At the ML-r²SCAN level, a neutral missing vanadium atom in tetragonal VRh₆Sb (P4/mmm) (V-rich conditions) shows a defect formation enthalpy ΔHf of 3.1 eV.

According to ML-r2SCAN+rVV10 with HSE06 band edges, magnesium on the lanthanum site in monoclinic LaSb₇Te₁₂ (C2/m) (remark: further charges may be stable) has a (0/−) defect level above the top of the valence band of 0.0 eV.

According to ML-r2SCAN+rVV10 with HSE06 band edges, Fm-3m NbN(100) on F-43m ZnS(110) (remark: this method failed a lab check) has a φBn of 1.2 eV.

At the ML-r2SCAN+rVV10 level, monolayer ZrSe2 on Cu3Au(111) shows a Wad (unrelaxed) of 0.9 J/m^2.